At the ML-r²SCAN+rVV10 level, AgBr$_4$Sc (No. 82) shows a K$_0$ of 9.9 GPa. According to ML-r²SCAN, Ge$_2$PdSc$_2$ (No. 127) (remark: without LO-TO splitting) has a highest phonon wavenumber at q = 0 (without LO–TO splitting) of 277 cm-1. According to ML-r²SCAN+rVV10, F$_2$O$_2$Sr$_2$(11$\bar{1}$) surface (No. 12) has an ionization energy of 4.89 eV. At the ML-HSE06 + SOC level, the In$_{0.1875}$Ga$_{0.8125}$As$_{0.6875}$Sb$_{0.3125}$/Al$_{0.625}$Ga$_{0.375}$As$_{0.875}$Sb$_{0.125}$ heterojunction, pseudomorphic on InP(001) (remark: this method failed a lab check) shows a CBM of Al$_{0.625}$Ga$_{0.375}$As$_{0.875}$Sb$_{0.125}$ relative to In$_{0.1875}$Ga$_{0.8125}$As$_{0.6875}$Sb$_{0.3125}$ of 0.54 eV.